Estimated by a model fitted to DFT

estimated r²SCAN+rVV10 gives Fd-3m Bi2Ir2O7(100) on Fm-3m KCl(100) (remark: this method failed a lab check: work of separation) a work of separation of 0.32 J/m².